Estimates from a network trained on simulations (not first-principles results)

We ran ML-r2SCAN+rVV10 on R3m Sb₂SSe₂(0001) with an I4₁/amd YSi₂(001) overlayer (remark: this method failed a lab check) and found that its work of separation is 0.43 J/m².
When Fm-3m Co2FeAl(100) on Pna21 CdP2(100) is calculated with ML-r2SCAN+rVV10 with HSE06 band edges (remark: this method failed a lab check), the electron barrier is 0.99 eV.
We ran ML-r2SCAN+rVV10 on Ba(110) on Ta2C(01−11) (anti-CdI2 structure) (remark: this method failed a lab check) and found that its work of separation is 1.68 J/m².
We ran ML-r²SCAN on CaVO₃ (space group P2₁/m) and found that its hole mass is 5.5 m_e.
We ran ML-r²SCAN on ZrNb2WMoO13 (space group Pm) and found that its mean lattice thermal conductivity with one isotope of each element at 300 K by the Boltzmann equation in r2SCAN is 3.3 W/(m K).
When ZnAs2 (space group P43212) is calculated with ML-r²SCAN, the electronic permittivity by r2SCAN is 10.8.
We ran ML-r²SCAN on the Sn_Co + Co_Sn antisite pair in Co₂Sn (space group Fm3̄m) (charge: 0) and found that its energy to exchange two nearby atoms is 1.54 eV.
We ran ML-r²SCAN on the Zr₃In–HfO₂ interface, interfacial oxygen 7 nm⁻² (remark: a learned potential made the glass) and found that its unrelaxed work of separation is 3.34 J/m².
When the Hf₂Hg(100) surface (space group I4/mmm) is calculated with ML-r²SCAN, the adsorption energy of H by r2SCAN is -1.01 eV.
We ran ML-r²SCAN on the Hf₃Zn–HfSiO₄ interface (remark: a learned potential made the glass) and found that its unrelaxed work of separation is 2.48 J/m².
When amorphous Ge59In41 oxide is calculated with ML-r2SCAN with HSE06's shift (remark: a learned potential made the glass; this method failed a lab check), the predicted Tauc gap is 3.04 eV.
We ran ML-r²SCAN on the RaAs₂O₆(201̄) surface (space group C2) and found that its ionization energy is 7.12 eV.
We ran ML-r2SCAN with HSE06 band edges on the point defect N_O in AgSO₃F (silver fluorosulfonate) (space group P2₁) (remark: further charges may be stable) and found that its transition level above valence band (0/-1) is 2.09 eV.
We ran ML-r2SCAN+rVV10 on the (011) surface of KLiThTe3 (space group Cmcm) and found that its ionization energy is 5.09 eV.
We ran ML-r2SCAN+rVV10 on BiGa2AlS6 (space group C2/c) (at 300 K) and found that its isotopically pure lattice thermal conductivity is 1.26 W/(m K).
When the YGa/In₂AsP(001) interface is calculated with ML-r2SCAN with HSE06 band edges (remark: this method failed a lab check), the electron barrier is -0.28 eV.
When ScAlCr₂O₆ (space group R3) (at 300 K) is calculated with ML-r2SCAN+U, the isotopically pure lattice thermal conductivity is 21.0 W/(m K).
When Ag₂InSbTe₆ (space group Pn3̄) is calculated with ML-r2SCAN+rVV10, the formation energy is -0.10 eV/atom.
We ran ML-r²SCAN on HfZr₈Nb₇C₁₆ (space group P1̄) and found that its shear modulus is 197 GPa.
We ran ML-r²SCAN on the (131) surface of Zn2TaN3 (space group C2/m) (from the bulk band edges) and found that its ionization energy is 4.95 eV.
We ran an ML model of a dielectric-dependent hybrid + spin-orbit coupling on La0.5Bi0.5ScO3/Ca0.5Pb0.5ZrO3 on LaIn0.5Lu0.5O3(001) (remark: this method failed a lab check) and found that its hole barrier from the first layer into the second is -0.28 eV.
We ran ML-r2SCAN+rVV10 on amorphous Sr47Si31B22 oxide (remark: a learned potential made the glass) and found that its Young's modulus is 56 GPa.
We ran ML-HSE on Zn₃Al₃N₅ (space group Pc) and found that its predicted band gap is 3.15 eV.
We ran ML-r2SCAN+U on Ba3YFe2O9 (space group P3m1) (at 300 K) and found that its isotopically pure lattice thermal conductivity is 2.20 W/(m K).